Machine-learning estimates, not calculations

{"compound": "rhombohedral NdAlO3 (10-14)/cubic AlSb (110) stack", "method": "ML-predicted r2SCAN+rVV10", "work of separation per unit area [J/m2]": 1.2}